Estimated by a model fitted to DFT

Within ML-estimated HSE06 hybrid DFT, Y on Si's site next to Y on Si's site in beta-Si3N4 (space group P63/m) (remark: shallow levels aren't counted) is found to have a (1+/0) level relative to the valence band maximum of 0.34 eV.
Within estimated HSE06 hybrid DFT, a nearest-neighbor Y_La–Na_La pair in hexagonal lanthanum(III) oxide (remark: shallow levels aren't counted) is found to have a (0/2−) level relative to the valence band maximum of 1.21 eV.
A nearest-neighbor S_Si–Mg_Si pair in zinc-blende SiGe (space group No. 216) (compositionally ordered alloy) was studied in ML-predicted HSE06 hybrid DFT (remark: shallow levels aren't counted), where its (0/1−) level relative to the valence band maximum equals 0.94 eV.
Within ML-HSE06 hybrid DFT, a nearest-neighbor Ta_Mo–Ca_Mo pair in 2H-molybdenum(IV) sulfide (space group No. 194) (remark: shallow levels aren't counted) is found to have a (1−/2−) level relative to the valence band maximum of 0.72 eV.
Within ML-predicted HSE06 hybrid DFT, a nearest-neighbor Co_i–Sr_In pair in c-indium sesquioxide (remark: shallow levels aren't counted) is found to have a (1+/0) level relative to the valence band maximum of 2.37 eV.
Within ML-estimated HSE06 hybrid DFT, a nearest-neighbor Fe_i–La_Al pair in wurtzite aluminium nitride (remark: shallow levels aren't counted) is found to have a (3+/2+) level relative to the valence band maximum of 0.2 eV.
Within ML-estimated HSE06 hybrid DFT, a nearest-neighbor Si_Y–La_Y pair in cubic yttrium(III) oxide (remark: shallow levels aren't counted) is found to have a (2+/1+) level relative to the valence band maximum of 0.68 eV.
Within surrogate HSE06 hybrid DFT, Re on Sr's site next to Re on Ti's site in tetragonal SrTiO3 (space group I4/mcm) (remark: shallow levels aren't counted) is found to have a (3+/2+) level relative to the valence band maximum of 2.52 eV.
Within surrogate HSE06 hybrid DFT, a nearest-neighbor Be_i–Sn_Sc pair in C-type scandium(III) oxide (remark: shallow levels aren't counted) is found to have a (3+/1+) level relative to the valence band maximum of 3.53 eV.
A nearest-neighbor Ge_Al–As_Al pair in alpha-aluminium oxide (space group No. 167) was studied in ML-estimated HSE06 hybrid DFT (remark: shallow levels aren't counted), where its (1−/3−) level relative to the valence band maximum equals 6.32 eV.
A nearest-neighbor Sr_B–C_B pair in h-boron nitride (space group No. 194) was studied in ML-predicted HSE06 hybrid DFT (remark: shallow levels aren't counted), where its (0/1−) level relative to the valence band maximum equals 4.54 eV.
Within ML-HSE06 hybrid DFT, Ag on Hf's site next to Lu on Hf's site in monoclinic HfO2 (space group P21/c) (remark: shallow levels aren't counted) is found to have a (0/1−) level relative to the valence band maximum of 0.82 eV.
Within ML-estimated HSE06 hybrid DFT, a nearest-neighbor F_i–S_O pair in B4 zinc(II) oxide (remark: shallow levels aren't counted) is found to have a (1+/1−) level relative to the valence band maximum of 1.18 eV.
A nearest-neighbor C_i–Ti_Si pair in c-elemental silicon was studied in surrogate HSE06 hybrid DFT (remark: shallow levels aren't counted), where its (1+/0) level relative to the valence band maximum equals 0.33 eV.
A nearest-neighbor C_O–As_Zr pair in monoclinic zirconium oxide (space group No. 14) was studied in ML-predicted HSE06 hybrid DFT (remark: shallow levels aren't counted), where its (1+/1−) level relative to the valence band maximum equals 3.11 eV.
Within ML-HSE06 hybrid DFT, a vanadium interstitial defect neighboring a Ge-on-Si substitution in sinoite (disilicon dinitride oxide) (remark: shallow levels aren't counted) is found to have a (3+/2+) level relative to the valence band maximum of 0.55 eV.
Within ML-predicted HSE06 hybrid DFT, a vanadium interstitial defect neighboring a Re-on-W substitution in 2H-tungsten(IV) selenide (remark: shallow levels aren't counted) is found to have a (2+/1+) level relative to the valence band maximum of 0.42 eV.
A nearest-neighbor Li_i–W_In pair in monoclinic indium gallium zinc oxide (space group No. 10) (compositionally ordered alloy) was studied in ML-estimated HSE06 hybrid DFT (remark: shallow levels aren't counted), where its (4+/3+) level relative to the valence band maximum equals 1.75 eV.
Interstitial Cu next to interstitial N in MgO (space group Fm-3m) was studied in surrogate HSE06 hybrid DFT (remark: shallow levels aren't counted), where its (2+/1+) level relative to the valence band maximum equals 2.16 eV.
Within surrogate HSE06 hybrid DFT, a nearest-neighbor Na_Ga–Mo_Ga pair in beta-gallia (remark: shallow levels aren't counted) is found to have a (1+/0) level relative to the valence band maximum of 1.85 eV.
A nearest-neighbor V_O–Mo_Ge pair in rutile germanium oxide (space group No. 136) was studied in estimated HSE06 hybrid DFT (remark: shallow levels aren't counted), where its (2+/1+) level relative to the valence band maximum equals 2.17 eV.
A nearest-neighbor W_Ga–Li_Ga pair in cubic gallium(III) phosphide was studied in surrogate HSE06 hybrid DFT (remark: shallow levels aren't counted), where its (1+/0) level relative to the valence band maximum equals 0.05 eV.
Within ML-predicted HSE06 hybrid DFT, a nearest-neighbor Be_i–As_Si pair in 4H-carborundum (space group No. 186) (remark: shallow levels aren't counted) is found to have a (3+/1+) level relative to the valence band maximum of 1.32 eV.
A nearest-neighbor S_O–P_O pair in quartz (silicon dioxide) (space group No. 154) was studied in estimated HSE06 hybrid DFT (remark: shallow levels aren't counted), where its (2+/1+) level relative to the valence band maximum equals 1.47 eV.